Surrogate-model predictions

## HfO2 (Pca21), nearest-neighbour configuration of an interstitial Cu atom and Nb occupying one Hf site
ML-HSE06 results
remark: shallow levels aren't counted
+1/0 thermodynamic level (from VBM): 4.12 eV

## β-Si3N4, Ca substituting for Si paired with P substituting for Si
ML-predicted HSE06 results
remark: shallow levels aren't counted
thermodynamic charge transition level (+1/0) from the valence band: 0.77 eV

## tetragonal SrTiO3, Cl_O-V_O pair
surrogate HSE06 results
binding energy for all-neutral constituents: 0.02 eV

## Ga2O3 (C2/m), Mo_Ga-V_Ga pair carrying total charge 0, β-phase
ML-HSE06 results
long-range migration barrier: 2.94 eV

## bulk 2H-MoS2, Na_Mo-F_i pair
ML-estimated HSE06 results
binding energy (positive if they attract) (Fermi level at the conduction band's bottom): -0.47 eV

## In0.5Ga0.5As, with In and Ga in alternate (001) planes (the real alloy is mostly random), 1NN complex of a single Ti atom replacing Ga with Se substituting for As
ML-HSE06 results
remark: shallow levels aren't counted
+2/0 ionization level above the VBM: 0.57 eV

## silicon, Ge at a site normally held by Si next to one Pt atom in place of a host Si atom
estimated HSE06 results
remark: shallow levels aren't counted
thermodynamic 0/-1 level above the valence band: 0.93 eV

## Ge-I, O_Ge substitutional defect as a nearest neighbour of Li at an interstitial site
ML-estimated HSE06 results
remark: shallow levels aren't counted
ε(0/-1) referenced to the valence band edge: 0.45 eV

## α-quartz SiO2, one Y atom in place of a host Si atom next to K at an interstitial site
surrogate HSE06 results
pair binding energy (Y_Si(0) + K_i(+1) → Y_Si–K_i(+1)): 0.83 eV

## HfZrO4 (Pc), nearest-neighbour pair of the Mg_Zr substitutional defect and As on the Hf sublattice, an ordered alloy
ML-HSE06 results
neutral complex dissociation energy: 3.19 eV

## cubic diamond (C), H atom at an interstitial site beside Ti replacing a C atom
ML-predicted HSE06 results
Fermi-level-dependent binding energy at mid-gap: 0.44 eV

## bulk 2H-WSe2, substitutional manganese on the tungsten sublattice beside indium replacing a tungsten atom
surrogate HSE06 results
remark: shallow levels aren't counted
CBM-referenced depth of ε(-1/-2): 0.3 eV